ML-r2SCAN+rVV10 with HSE06 band edges gives P42/mnm MgH2(100) on Cmcm TlI(001), fit 2 a valence band offset (MgH2 relative to TlI) of -1.4 eV.
ML-r2SCAN+rVV10 with HSE06 band edges predicts that Cmc2_1 Ge2ON2(110) deposited on Fm-3m CaO(100) has a valence band offset (Ge2ON2 relative to CaO) of 0.1 eV.